Estimated by a model fitted to DFT

With surrogate r2SCAN+rVV10, we obtain for Sr(111) on YOF(0001) (rhombohedral oxyfluoride structure) (remark: this method failed a lab check: a work of adhesion's change between two substrates) a W<sub>sep</sub> of 0.5 J/m^2.